Estimates for ideal, clean interfaces

P-4m2 InGaAs2(100) [zincblende (110)] on P-3m1 Ba3MgNb2O9(11-20); surrogate r2SCAN+rVV10; work per unit area to separate the interface into two free surfaces 1 J/m²
B-terminated aluminium diboride-type TaB₂ (0001) with a Ni (001) overlayer; surrogate r2SCAN+rVV10 (remark: this method has passed no lab check, and failed one on pairs that react); reversible work per unit area to separate the interface into two free surfaces 4.7 J/m²
Co₂MnAl (111) on MgO₂H₂ (0001); surrogate r2SCAN+rVV10 (remark: this method failed a lab check: work of separation); work per unit area to separate the interface into two free surfaces 0.6 J/m²
Fm-3m HoS(100) on Fm-3m LiF(100); surrogate r2SCAN+rVV10 (remark: this method failed a lab check: work of separation); work per unit area to separate the interface into two free surfaces 0.6 J/m²
PtAl (110) on HgPo (110); surrogate r2SCAN+rVV10; work per unit area to separate the interface into two free surfaces 1.9 J/m²
ZrSiS (001) on Tb (10-10); surrogate r2SCAN+rVV10; work per unit area to separate the interface into two free surfaces 2.1 J/m²
Os (0001) on InSb (111)A; surrogate r2SCAN+rVV10 (remark: this method failed a lab check: work of separation); work per unit area to separate the interface into two free surfaces 2.4 J/m²
Ru (0001) on K₂PtCl₆ (110); surrogate r2SCAN+rVV10 (remark: this method failed a lab check: work of separation); work per unit area to separate the interface into two free surfaces 0.9 J/m²
FeAl₃Si₂ (001) on TiPtGe (100); surrogate r2SCAN+rVV10 (remark: this method failed a lab check: work of separation); work per unit area to separate the interface into two free surfaces 3.4 J/m²
P42/mnm SnO2(100) on I4122 CdAs2(100); surrogate r2SCAN+rVV10; work per unit area to separate the interface into two free surfaces 0.8 J/m²
ZrB₁₂ (110) on Y₃Ge₅ (001); surrogate r2SCAN+rVV10; work per unit area to separate the interface into two free surfaces 2.1 J/m²
Pnma GdScO3(100) on F-43m CuBr(110); surrogate r2SCAN+rVV10; work per unit area to separate the interface into two free surfaces 1 J/m²
Sr₂Ru₃O₁₀ (10-1) on CaHBr (001); surrogate r2SCAN+rVV10 (remark: this method failed a lab check: work of separation); work per unit area to separate the interface into two free surfaces 0.5 J/m²
Ca₄As₂O (001) on BaSe₃ (001); surrogate r2SCAN+rVV10; work per unit area to separate the interface into two free surfaces 0.9 J/m²
Sr (10-10) on monoclinic ZrO₂ (11-1); surrogate r2SCAN+rVV10 (remark: this method failed a lab check: work of separation); work per unit area to separate the interface into two free surfaces 1.1 J/m²
SrAs (10-10) on LiZnN (110); surrogate r2SCAN+rVV10; work per unit area to separate the interface into two free surfaces 1.2 J/m²